Estimates for ideal, clean interfaces

| compound | method | remark | W_sep [J/m²] |
|---|---|---|---|
| TmIn₃ (100) (Pm3̄m) with a HfH₂ (112) (I4/mmm) overlayer | ML-predicted r²SCAN+rVV10 | - | 2.1 |
| Co (111) (Fm3̄m) with a LiGa (100) (Fd3̄m) overlayer | ML-predicted r²SCAN+rVV10 | - | 2.5 |
| AgYTe₂ (001) (P4̄2₁m) with a Nb₅Si₃ (100) (I4/mcm) overlayer | ML-predicted r²SCAN+rVV10 | this method failed a lab check: work of separation | 1.6 |
| BaBr₂ (101) (Pnma) with a Zn (101̄0) (P6₃/mmc) overlayer | ML-predicted r²SCAN+rVV10 | this method failed a lab check: work of separation | 0.3 |
| P63/mmc La(0001) on R-3 CrBr3(0001) | ML-predicted r²SCAN+rVV10 | this method failed a lab check: work of separation | 0.8 |
| DyH₂ (110) (Fm3̄m) with a Cd (0001) (P6₃/mmc) overlayer | ML-predicted r²SCAN+rVV10 | - | 1.2 |
| Fm-3m ZrN(100) on F-43m CuCl(110) | ML-predicted r²SCAN+rVV10 | this method failed a lab check: work of separation | 1.1 |
| Pnma NiSi(001) on P4/mbm YB4(001) | ML-predicted r²SCAN+rVV10 | - | 3 |